ML-r2SCAN+rVV10 predicts that a two-layer TaRuTe4 slab (remark: this method failed a lab check) has a work of separation of 0.36 J m⁻².

ML-r2SCAN with HSE06 band edges gives antisite Tl on the Zn sublattice in AgZn3TlS5 (space group P1, No. 1) (remark: further charges may be stable) a (0/1+) charge transition level above the VBM of 1.6 eV.

ML-r²SCAN predicts that BaThSr2Rh (space group P4/mmm) has a formation energy per atom of -0.2 eV/atom.

ML-r²SCAN predicts that FeCoCu3Sn (space group P3, No. 143) has a formation energy per atom of 0.1 eV/atom.

ML-r²SCAN predicts that KNpF8 (space group P4/nmm) has a clamped-ion dielectric permittivity ε(∞) of 2.6.

ML-r2SCAN+rVV10 gives MgCdZnP2 (space group P3m1, No. 156) an effective mass (holes) of 0.5 m_0.

ML-r2SCAN with HSE06 band edges gives the SiGe(110)–Ta2Si interface (remark: this method failed a lab check) an electron Schottky barrier of 0.6 eV.

ML-r2SCAN with HSE06 band edges predicts that antisite Ge on the Bi sublattice in Bi2GeS4 (space group R-3m, No. 166) (at the chemical potential limit most favorable to the defect) (remark: further charges may be stable) has a defect formation energy with E_F halfway between the VBM and CBM of 0.2 eV.

ML-r²SCAN gives Co8Rh2Pt (space group C2/m, No. 12) an α_V/3 at room temperature of 11 ppm/K.

ML-LDA gives a (112) slab of PrMg3 (space group P-4m2, No. 115) an E_vac − E_F of 3.7 eV.

ML-r2SCAN on a learned potential's paths gives O migration by the vacancy mechanism in Gd3ScO6 (space group Ia-3) (charge: -2, path: the easiest) an E_m of 0.8 eV.

ML-r²SCAN predicts that a (10-1) slab of ScFe2P2 (space group C2/m, No. 12) has an E_vac − E_F of 4.0 eV.

ML-r²SCAN predicts that the AlGaAs2(110)–V5Si3 interface has a specific interfacial energy of 1.6 J m⁻².

ML-r²SCAN gives non-crystalline (Nb2O5)0.389(SiO2)0.611 (remark: a learned potential made the glass) a low-frequency dielectric constant of 11.

ML-r²SCAN predicts that BaCaCo3Ge4Ru (space group P-4m2) has a plasma energy of 2.9 eV.

ML-HSE06 predicts that La2YMgSiN5 (space group P-1, No. 2) has an estimated E_gap of 2.1 eV.